These calculated values have been blurred a little, so none is exact

crystal, space group, system, theory, remark, result
HfSiO4, I41/amd, "migration of interstitial Mo, zircon-type, charge +2, unpaired electrons: 2", approximate HSE06, -, migration barrier (along [0 0 1]) 1.36 eV
zinc-blende GaP, -, N atom occupying a P site beside a Mg atom occupying a Ga site, approximate HSE06, -, binding energy with the Fermi level at the conduction band's bottom 0.74 eV
wurtzite AlN, P63mc, complex of a single S atom replacing N and the Hf-on-Al substitution at nearest-neighbour separation, approximate HSE06, -, association energy for Hf_Al(+1) + S_N(+1) → Hf_Al–S_N(+2) -1.16 eV
monoclinic ZrO2, P21/c, Ti_Zr substitutional defect adjacent to Sc substituting for Zr, approximate HSE06, -, binding energy (positive if they attract) (Sc_Zr(-1) + Ti_Zr(0) → Sc_Zr–Ti_Zr(-1)) -0.18 eV
"Hf0.5Zr0.5O2 in hafnia's polar orthorhombic form, with Hf and Zr in alternate (001) planes", -, nearest-neighbour pair of one Sr atom in place of a host Hf atom and N occupying one O site, approximate HSE06, -, position of the -1/-3 level above the VBM 2.53 eV
ZB GaAs, -, Mg substituting for Ga paired with H at an interstitial site at nearest-neighbour distance, approximate HSE06, -, charge-neutral pair binding energy 1.87 eV
β-Ga2O3, -, single Zn atom replacing Ga next to a vacancy on the Ga sublattice, approximate HSE06, Zn_Ga–v_Ga(+2) can rearrange into a lower defect; the host may rearrange around Zn_Ga–v_Ga(+2); Zn_Ga–v_Ga can rearrange into a lower defect; v_Ga(+2) can rearrange into a lower defect; the host may rearrange around v_Ga(+2); v_Ga can rearrange into a lower defect, binding energy (positive if they attract) (Fermi level at the host's own trapped hole's level) 0.62 eV
CdTe, -, "interstitial B carrying total charge +3, zinc-blende", approximate HSE06, -, diffusion barrier (in all three dimensions) 0.72 eV
4H-SiC, -, Mg_Si-P_Si pair, approximate HSE06, -, complex binding energy for total charge +1 0.19 eV
germanium, -, Sn substituting for Ge next to a missing Ge atom, approximate HSE06, -, pair binding energy (Sn_Ge(0) + v_Ge(-2) → Sn_Ge–v_Ge(-2)) 0.95 eV
silicon, -, "nearest-neighbor pair of an extra, interstitial O atom and substitutional Zn on the Si sublattice", approximate HSE06, -, binding energy (positive if they attract) (Zn_Si(-2) + O_i(0) → Zn_Si–O_i(-2)) 0.16 eV
monoclinic HfO2, P21/c, In_Hf-Sc_Hf complex, approximate HSE06, -, binding energy for all-neutral constituents 0.47 eV